platinum disulfide monolayer/tantalum(111) by ML-r²SCAN+rVV10 → unrelaxed W_sep 6.67 J/m²
monolayer HfSe2 on ZrN(100) by ML-r²SCAN+rVV10 → unrelaxed W_sep 1.46 J/m²
monolayer PtS2 on Fe(110) by ML-r²SCAN+rVV10 → unrelaxed W_sep 2.03 J/m²
titanium trisulfide monolayer/palladium(111) by ML-r²SCAN+rVV10 → unrelaxed W_sep 1.71 J/m²
α-In2Se3 monolayer (tetrahedral indium down)/vanadium disulfide by ML-r²SCAN+rVV10 → unrelaxed W_sep 0.25 J/m²
bismuth oxybromide monolayer/tin(100) by ML-r²SCAN+rVV10 → unrelaxed W_sep 0.28 J/m²
hafnium disulfide monolayer/HfSiS by ML-r²SCAN+rVV10 → unrelaxed W_sep 0.26 J/m²
tin disulfide monolayer/niobium diselenide by ML-r²SCAN+rVV10 → unrelaxed W_sep 0.24 J/m²
arsenene monolayer/tantalum nitride (100) by ML-r²SCAN+rVV10 → unrelaxed W_sep 2.26 J/m²
molybdenum disulfide monolayer/HfSiS by ML-r²SCAN+rVV10 → unrelaxed W_sep 0.30 J/m²
tin monosulfide monolayer/ruthenium(0001) by ML-r²SCAN+rVV10 → unrelaxed W_sep 2.34 J/m²
zirconium trisulfide monolayer/tantalum(110) by ML-r²SCAN+rVV10 → unrelaxed W_sep 5.96 J/m²
antimonene monolayer/molybdenum disilicide (110) by ML-r²SCAN+rVV10 → unrelaxed W_sep 1.38 J/m²
indium monoselenide monolayer/thallium(0001) by ML-r²SCAN+rVV10 → unrelaxed W_sep 0.40 J/m²
indium monoselenide monolayer/nickel monoaluminide (110) by ML-r²SCAN+rVV10 → unrelaxed W_sep 0.37 J/m²
phosphorene monolayer/ruthenium(10-11) by ML-r²SCAN+rVV10 → unrelaxed W_sep 4.95 J/m²
bismuth oxybromide monolayer/copper(111) by ML-r²SCAN+rVV10 → unrelaxed W_sep 0.43 J/m²
bismuth oxyiodide monolayer/rhodium(111) by ML-r²SCAN+rVV10 → unrelaxed W_sep 0.82 J/m²
WSi2N4 monolayer/zirconium silicon selenide by ML-r²SCAN+rVV10 → unrelaxed W_sep 0.31 J/m²
gallium telluride monolayer/Ti2CCl2 by ML-r²SCAN+rVV10 → unrelaxed W_sep 0.21 J/m²
molybdenum ditelluride monolayer/zirconium silicon selenide by ML-r²SCAN+rVV10 → unrelaxed W_sep 0.31 J/m²
monolayer arsenene on HfTe2 by ML-r²SCAN+rVV10 → unrelaxed W_sep 0.22 J/m²
WSi2N4 monolayer/tantalum carbide (100) by ML-r²SCAN+rVV10 → unrelaxed W_sep 0.44 J/m²
tin monoxide monolayer/zirconium(10-10) by ML-r²SCAN+rVV10 → unrelaxed W_sep 2.22 J/m²
monolayer MoTe2 on NbS2 by ML-r²SCAN+rVV10 → unrelaxed W_sep 0.37 J/m²
antimonene monolayer/palladium(100) by ML-r²SCAN+rVV10 → unrelaxed W_sep 2.37 J/m²
gallium telluride monolayer/nickel(111) by ML-r²SCAN+rVV10 → unrelaxed W_sep 1.14 J/m²
bismuth oxybromide monolayer/rhenium(10-10) by ML-r²SCAN+rVV10 → unrelaxed W_sep 0.64 J/m²
molybdenum ditelluride monolayer/1T-TaS2 by ML-r²SCAN+rVV10 → unrelaxed W_sep 0.34 J/m²
titanium trisulfide monolayer/tantalum nitride (110) by ML-r²SCAN+rVV10 → unrelaxed W_sep 4.88 J/m²
zirconium trisulfide monolayer/titanium ditelluride by ML-r²SCAN+rVV10 → unrelaxed W_sep 0.28 J/m²
hafnium disulfide monolayer/osmium(10-10) by ML-r²SCAN+rVV10 → unrelaxed W_sep 1.88 J/m²